Estimated by a model fitted to DFT

1. Fm-3m SrSe(100) with a Cmcm YSi(001) overlayer: estimated r2SCAN+rVV10 (remark: this method failed a lab check: work of separation) work per unit area to separate the interface into two free surfaces 0.7 J/m2
2. Fm-3m Ac(100) with a Fd-3m LaMg2(100) overlayer: estimated r2SCAN+rVV10 work per unit area to separate the interface into two free surfaces 1.5 J/m2
3. F-43m ZnTe(100) with a P-4m2 AlInAs2(001) [zincblende (100)] overlayer: estimated r2SCAN+rVV10 work per unit area to separate the interface into two free surfaces 1 J/m2
4. Pnma LaGaO3(110) with a P63/mmc Ru(10-11) overlayer: estimated r2SCAN+rVV10 (remark: this method failed a lab check: work of separation) work per unit area to separate the interface into two free surfaces 1.7 J/m2
5. Im-3m Li(100) with a Fm-3m ThGe(100) overlayer: estimated r2SCAN+rVV10 work per unit area to separate the interface into two free surfaces 1.2 J/m2
6. R-3m CaCN2(01-12) with a Pnma SrCaSn(100) overlayer: estimated r2SCAN+rVV10 work per unit area to separate the interface into two free surfaces 0.7 J/m2
7. R-3m Sr2NBr(0001) with a P42/mnm TiO2(110) overlayer: estimated r2SCAN+rVV10 work per unit area to separate the interface into two free surfaces 0.6 J/m2
8. Fm-3m Au(111) on Pbcn MgNb2O6(010): estimated r2SCAN+rVV10 (remark: this method failed a lab check: work of separation) work per unit area to separate the interface into two free surfaces 0.6 J/m2